Calculated results with some random noise added

Calculations on C migration by the vacancy mechanism in Ga2O3 (C2/m) (β-phase, on O's site, paired with a vacancy of O, charge 0) with approximate r2SCAN yield a long-range migration barrier (along [0 1 0]) of 2.67 eV.

Calculations on a Sr atom occupying a Hf site next to the O vacancy in monoclinic HfO2 (P21/c) with approximate HSE06 yield an energy of the 0/-1 transition above the valence band top of 4.36 eV.